Estimated by a model fitted to DFT

Crystal	Theory	Work of separation per unit area [J m-2]
rhodium(100) with a Pd3Te2(010) overlayer	ML-predicted r2SCAN+rVV10	3.23
TmMg(110) with a Co2MnGa(100) overlayer	ML-predicted r2SCAN+rVV10	3.65
boron phosphide (100) with a Cu2HgSiTe4(001) overlayer	ML-predicted r2SCAN+rVV10	1.41
Co2FeSi(110) with a PdGa(110) overlayer	ML-predicted r2SCAN+rVV10	3.12